Surrogate-model predictions

Task: estimate the ML-HSE06 result for a Ba–H defect pair ($\mathrm{Ba_{B}}$–$\mathrm{H_{i}}$) in zincblende boron monoarsenide (remark: shallow levels aren't counted).
Answer: transition level above valence band (-1/-2) 1.7 eV

Task: estimate the ML-predicted HSE06 result for Fe on Hf's site next to Se on O's site in HfO2 [Pca21] (remark: shallow levels aren't counted).
Answer: transition level below conduction band (-2/-4) 0.07 eV

Q: What does estimated r²SCAN give for Y hopping between interstitial positions in scandium(III) oxide (Sc$_{2}$O$_{3}$) [Ia$\bar{3}$] (bixbyite, charge state +1)?
A: The migration barrier is 1.75 eV.

Q: What does estimated HSE06 give for Si on P's site next to Zn on Ga's site in zinc-blende GaP [F-43m] (remark: shallow levels aren't counted)?
A: The transition level above valence band (0/-1) is 0.16 eV.

Q: What does ML-HSE06 give for Lu on Si's site next to Si on N's site in beta-Si3N4 [P63/m]?
A: The binding energy (positive if they attract) (Lu_Si(-1) + Si_N(-1) → Lu_Si–Si_N(-2)) is -0.71 eV.

Task: estimate the surrogate HSE06 result for a defect pair of a Cl interstitial and a vanadium interstitial in elemental silicon (Si).
Answer: binding energy (positive if they attract) (Cl_i(+1) + vanadium_i(+1) → Cl_i–vanadium_i(+2)) 0.53 eV

Task: estimate the estimated HSE06 result for a Ga–C defect pair ($\mathrm{Ga_{In}}$–$\mathrm{C_{i}}$) in bixbyite indium sesquioxide [Ia$\bar{3}$] (remark: shallow levels aren't counted).
Answer: transition level above valence band (+1/0) 2.51 eV

Task: estimate the estimated HSE06 result for Sr hopping between interstitial positions in tungsten(IV) selenide (WSe$_{2}$) [P6$_{3}$/mmc] (bulk 2H, charge state +2).
Answer: migration barrier 1.57 eV